# Approximate values from a learned model for materials that may not exist (not calculations)

Formula; Symmetry; Case; Method; Remark; Result
LaPtZn2; No. 63; neutral missing Pt atom, μ_Pt at the Pt-rich limit; ML-r2SCAN meta-GGA; -; formation energy E_f 2.49 eV
Nb3V4FeRh14; No. 1; -; ML-r2SCAN meta-GGA; -; intraband plasma frequency 2.47 eV
ordered Ba0.25Sr0.75SiO3; No. 5; -; ML-DD-r2SCANH with spin-orbit coupling; -; predicted Eg 8.36 eV
CaMgB8H2N10; No. 62; -; ML-r2SCAN meta-GGA; -; predicted Eg 4.05 eV
Al on top of diamond(111); -; -; ML-r2SCAN meta-GGA; -; interfacial energy σ 2.73 J/m^2
RbNaLa4Ge2Te3; P3m1; -; ML-r2SCAN meta-GGA; -; enthalpy of formation -1.34 eV atom⁻¹
NiHg4As4P6; No. 216; -; ML-r2SCAN+rVV10; -; predicted Eg 0.00 eV
Ga2AlSb3; No. 119; missing Al atom, in the growth environment that most promotes this defect; ML-r2SCAN+rVV10 with HSE06 band edges; further charges may be stable; midgap formation energy 1.76 eV